# Values estimated by a neural network for materials that may not exist (not simulated directly)

With ML-DFT (r2SCAN), we obtain for Al5Fe4Ru2Ti (P2/m) an abs((N_↑ − N_↓)/(N_↑ + N_↓)) at EF of 0.3 %.

Calculations on LaRu2Zr5 (C2/c) with ML-DFT (r2SCAN) yield a spectral reflectance R(λ) at 450 nm of 53.7 %.

Calculations on F6Li2Pd (Cmce) with ML-DFT (r2SCAN) yield a centre of the most intense infrared absorption band of 551 cm^-1.

With ML-r²SCAN with HSE06's shift, we obtain for amorphous Ta-Y-Zr-O (cation ratio Ta:Y:Zr = 46:32:22) (remark: a learned potential made the glass; this method failed a lab check) a refractive index at 633 nm of 2.100.

Calculations on Ge4Hf2SnTi4 (C2/m) with ML-DFT (r2SCAN) yield a spectral reflectance R(λ) at 550 nm of 48.7 %.

Calculations on AlCu5Te (P-1) with ML-DFT (r2SCAN) yield a ρ × λ (best axis) of 12.8 ×10⁻¹⁶ Ω m².

Calculations on NaSrTe (P-62m) with ML-r²SCAN shifted to the HSE06 gap + SOC yield a long-wavelength refractive index of 2.73.

Calculations on BiNaSr (P-62m) with ML-r²SCAN+rVV10 shifted to the HSE06 gap yield a direct contribution to the absorption coefficient at 589 nm of 17.7 per μm.